{"compound": "tetragonal ZnAl2GeP4", "space_group": "I-42m", "method": "ML-GW (G0W0@r2SCAN)", "estimated band gap including spin-orbit coupling [eV]": 2.3}
{"compound": "monoclinic CsAuSiS3", "space_group": "C2/m", "method": "ML-r2SCAN+SOC", "spin-splitting parameter α of the valence band [eV Å]": 0.000}
{"compound": "tetragonal Ca4YTe5", "space_group": "I4/mmm", "method": "ML-r2SCAN+rVV10", "T_D [K]": 263}
{"compound": "Si6H8O4", "space_group": "P1", "method": "ML-r²SCAN", "band gap E_g neglecting spin-orbit coupling (r2SCAN) [eV]": 3.5}
{"compound": "monoclinic MgSn(SO4)2", "space_group": "C2/m", "method": "ML-HSE", "electronic polarizability volume [Å³ per formula unit]": 15}
{"compound": "hexagonal MoWGaC", "space_group": "P63mc", "method": "ML-r²SCAN", "reflectivity (550 nm) [%]": 45}
{"compound": "tetragonal Ta5Hf4Co", "space_group": "P4/mmm", "method": "ML-r²SCAN", "energy width ΔE of the hyperbolic window [eV]": 0.00}
{"compound": "monoclinic C4H12Te3CuLi2", "space_group": "C2/c", "method": "ML-r2SCAN+rVV10 shifted to the HSE06 gap", "direct absorption edge (α = 1 μm⁻¹) [eV]": 1.8}
{"compound": "monoclinic TiSrGa", "space_group": "C2/m", "method": "ML-r²SCAN", "small-sphere absorption in water over the 400–700 nm range [μm²/μm³]": 20}
{"compound": "rhombohedral Hf4PbC2Bi3", "space_group": "R-3m", "method": "ML-r²SCAN", "Young modulus [GPa]": 60}
{"compound": "Sc3NiGa3Sn2", "space_group": "P-62m", "method": "ML-r²SCAN", "elastic modulus c44 [GPa]": 56}
{"compound": "triclinic SmHf3SbO10", "space_group": "P-1", "system": "at 300 K", "method": "ML-r²SCAN", "frequency below which phonons contribute 50% of κ_L [1/cm]": 54}
{"compound": "Ni5Pt", "space_group": "P-62m", "method": "ML-r²SCAN", "imaginary part of the dielectric constant due to interband transitions at 1 eV": 38}
{"compound": "tetragonal Ge2Os2RuPbO12", "space_group": "I-4m2", "method": "ML-r2SCANh", "estimated direct gap E_g^dir [eV]": 1.2}
{"compound": "LaAg4Pt", "space_group": "Pbam", "method": "ML-r²SCAN", "T_D [K]": 211}
{"compound": "orthorhombic Ga2Rh5Si", "space_group": "Pbam", "method": "ML-r²SCAN", "imaginary part of the dielectric constant due to interband transitions at 0.75 eV": 51}
{"compound": "orthorhombic CuBePdO4", "space_group": "Imma", "method": "ML-r²SCAN", "elastic modulus c13 [GPa]": 139}
{"compound": "CsYBaSe3", "space_group": "I-4", "method": "ML-r2SCAN+rVV10", "κ_ph,min [W/m·K]": 0.36}
{"compound": "tetragonal CaTa5Te8", "space_group": "P4/m", "method": "ML-r²SCAN", "imaginary part of the dielectric constant due to interband transitions at 1.25 eV": 7}
{"compound": "Ca3La22Ge8Br40", "space_group": "P-1", "method": "ML-r2SCAN+rVV10", "volume [Å³ per atom]": 33}
{"compound": "triclinic SbAs7P2O25", "space_group": "P1", "method": "ML-r²SCAN", "Pugh's ratio B/G": 1.6}
{"compound": "trigonal Zr2Ru4N", "space_group": "P-3m1", "method": "ML-r²SCAN", "cohesive energy (E_coh) [eV atom⁻¹]": 6.6}
{"compound": "tetragonal K8PbTe6", "space_group": "I-42m", "method": "ML-r2SCAN+rVV10", "imaginary part of the dielectric constant due to interband transitions at 0.75 eV": 0.9}
{"compound": "ZrPtAl", "space_group": "I4mm", "method": "ML-r²SCAN", "energy width ΔE of the hyperbolic window [eV]": 0.00}